{"formula": "Nb3Sn on AlGaN2(10-10)", "xc": "ML-r2SCAN with HSE06 band edges", "remark": "this method failed a lab check", "Schottky barrier to the conduction band [eV]": 1.79}